Approximate values from a learned model for materials that may not exist

Ge3H5FN2O (space group P21/c) by ML-HSE06 -> predicted VBM–CBM gap 3.9 eV
CdZnSi2As4 (space group I-4), vanadium-on-Zn substitution by an ML model of the study of a defect (r2SCAN, against HSE06's band edges) (remark: further charges may be stable) -> E_form (mid-gap Fermi level, growth conditions favoring the defect) 1.2 eV
H2SiCO (space group Pnma) by ML-r2SCAN+rVV10 -> rigidity modulus 25 GPa
bismuth orthovanadate (BiVO4) (space group I41/a), H at an interstitial site by ML-DD-RSH-CAM (remark: further charges may be stable) -> charge-state transition level (+1/0) referenced to the VBM 1.9 eV
Lu4MgHgSe6S2 (space group C2), temperature: 300 by ML-r2SCAN+rVV10 -> lattice contribution to the thermal conductivity at 300 K (directional average, single isotope per element, r2SCAN + BTE) 1.3 W/mK
Te2GeO7(100) surface (space group Pmn21), from the bulk band edges by ML-r2SCAN+rVV10 -> VBM depth below vacuum 8.5 eV
aluminum orthotantalate (AlTaO4) (space group C2/m), H at an interstitial site by an ML model of the study of a defect (r2SCAN, against HSE06's band edges) (remark: further charges may be stable) -> E_form (mid-gap Fermi level, growth conditions favoring the defect) 0.4 eV
amorphous Ag0.39Ge0.23Te0.38 by ML-r2SCAN+rVV10 (remark: a learned potential made the glass) -> formation energy 0.1 eV/atom
Pmc21 AlInN2(010) [wurtzite (10-10)] on I4/mmm Sm2O2Te(103) by ML-r2SCAN+rVV10 (remark: this method failed a lab check) -> ideal work of separation 1.3 J/m2
2L-Se (group 64) by ML-r2SCAN+rVV10 (remark: this method failed a lab check) -> W_sep 0.30 J/m2
interface of In0.5Ga0.5As0.0625Sb0.9375 with GaSb, pseudomorphic on InP(001) by ML-HSE06+SOC (remark: this method failed a lab check) -> barrier height for electrons going from the first layer to the second layer 0.3 eV
Mg2ZnCd9Se12 (space group Pmm2) by ML-r2SCAN+rVV10 -> ΔH_f -0.9 eV/atom